Surrogate-model predictions

crystal  method  remark  work of separation W_sep [J m⁻²]
MoO₂(100) (P4₂/mnm)/Pd₄S(100) (P4̄2₁c) stack  ML-predicted r²SCAN+rVV10  -  1.5
Mo₃B₂(201) (P4/mbm)/Pr₂O₂Te(103) (I4/mmm) stack  ML-predicted r²SCAN+rVV10  this method failed a lab check: work of separation  1.7
CuInSe₂(101) (I4̄2d)/BiOBr(001) (P4/nmm) stack  ML-predicted r²SCAN+rVV10  -  0.1
BaO(100) (Fm3̄m)/CoF₂(100) (P4₂/mnm) stack  ML-predicted r²SCAN+rVV10  -  0.5